Estimates for ideal, clean interfaces

{"compound": "YCo5(0001) (P6/mmm) on Ta2C(0001) (P-3m1)", "method": "ML-estimated r²SCAN+rVV10", "work of interfacial separation [J m⁻²]": 5.16}
{"compound": "CaCrO4(100) (I4_1/amd) on LiI(111) (Fm-3m)", "method": "ML-estimated r²SCAN+rVV10", "work of interfacial separation [J m⁻²]": 0.4}
{"compound": "Rh(001) on VB(101) (CrB structure)", "method": "ML-estimated r²SCAN+rVV10", "remark": "this method has passed no lab check, and failed one on pairs that react", "work of separation (WoS) [J m⁻²]": 5.16}
{"compound": "P-43m Cu3TaSe4(110) on Fm-3m HgF2(100)", "method": "ML-estimated r²SCAN+rVV10", "work of interfacial separation [J m⁻²]": 0.95}
{"compound": "Ti5Se4(110) (I4/m) on Ca2GeO4(100) (Pnma)", "method": "ML-estimated r²SCAN+rVV10", "remark": "this method failed a lab check: work of separation", "work of interfacial separation [J m⁻²]": 0.97}
{"compound": "RuAl(110) on PdCoO2(01−11) (delafossite structure)", "method": "ML-estimated r²SCAN+rVV10", "remark": "this method has passed no lab check, and failed one on pairs that react", "work of separation (WoS) [J m⁻²]": 2.95}
{"compound": "C2/m TaTe2(20-1) on Pnnm Zr2Se(010)", "method": "ML-estimated r²SCAN+rVV10", "work of interfacial separation [J m⁻²]": 1.8}
{"compound": "MnAl(001) (P4/mmm) on BAs(110) (F-43m)", "method": "ML-estimated r²SCAN+rVV10", "remark": "this method failed a lab check: work of separation", "work of interfacial separation [J m⁻²]": 2.73}
{"compound": "YH2(110) (Fm-3m) on Pt(111) (Fm-3m)", "method": "ML-estimated r²SCAN+rVV10", "work of interfacial separation [J m⁻²]": 3.26}
{"compound": "Ta(100) (Im-3m) on LaRh(010) (Cmcm)", "method": "ML-estimated r²SCAN+rVV10", "work of interfacial separation [J m⁻²]": 2.5}
{"compound": "Ti(0001) (P6_3/mmc) on As2Te3(100) (C2/m)", "method": "ML-estimated r²SCAN+rVV10", "remark": "this method failed a lab check: work of separation", "work of interfacial separation [J m⁻²]": 3.29}
{"compound": "CoGa3(001) (P4_2/mnm) on LaTe(100) (Fm-3m)", "method": "ML-estimated r²SCAN+rVV10", "work of interfacial separation [J m⁻²]": 1.79}
{"compound": "K(110) on OsB2(210) (ruthenium diboride structure)", "method": "ML-estimated r²SCAN+rVV10", "remark": "this method has passed no lab check, and failed one on pairs that react", "work of separation (WoS) [J m⁻²]": 1.35}
{"compound": "P-31c Ti3O(0001) on I4/mcm Zr2Ni(110)", "method": "ML-estimated r²SCAN+rVV10", "work of interfacial separation [J m⁻²]": 4.12}
{"compound": "MgB2(10-11) (P6/mmm) on PbS(110) (Fm-3m)", "method": "ML-estimated r²SCAN+rVV10", "remark": "this method failed a lab check: work of separation", "work of interfacial separation [J m⁻²]": 1.49}
{"compound": "Co2FeAl(111) (Fm-3m) on Ti2Se(100) (Pnnm)", "method": "ML-estimated r²SCAN+rVV10", "work of interfacial separation [J m⁻²]": 4.09}
{"compound": "I4/mmm WSi2(001) on I4/mmm In(110)", "method": "ML-estimated r²SCAN+rVV10", "work of interfacial separation [J m⁻²]": 1.64}
{"compound": "ScRh3(111) (Pm-3m) on InSb(111)A (F-43m)", "method": "ML-estimated r²SCAN+rVV10", "remark": "this method failed a lab check: work of separation", "work of interfacial separation [J m⁻²]": 2.38}
{"compound": "Y3Ge4(001) (Cmcm) on Rh2P(110) (Fm-3m)", "method": "ML-estimated r²SCAN+rVV10", "work of interfacial separation [J m⁻²]": 2.83}
{"compound": "PtSn(10-10) (P6_3/mmc) on Ta(100) (Im-3m)", "method": "ML-estimated r²SCAN+rVV10", "work of interfacial separation [J m⁻²]": 3.47}
{"compound": "LaRu2(100) (Fd-3m) on MoP(0001) (P-6m2)", "method": "ML-estimated r²SCAN+rVV10", "work of interfacial separation [J m⁻²]": 4.13}
{"compound": "Ni(111) (Fm-3m) on NbB(001) (Cmcm)", "method": "ML-estimated r²SCAN+rVV10", "work of interfacial separation [J m⁻²]": 4.3}
{"compound": "Ti3AlC(110) (Pm-3m) on RuSb2(010) (Pnnm)", "method": "ML-estimated r²SCAN+rVV10", "remark": "this method failed a lab check: work of separation", "work of interfacial separation [J m⁻²]": 2.96}
{"compound": "Pd4S(001) (P-42_1c) on Mn3Ga(001) (I4/mmm)", "method": "ML-estimated r²SCAN+rVV10", "work of interfacial separation [J m⁻²]": 4.24}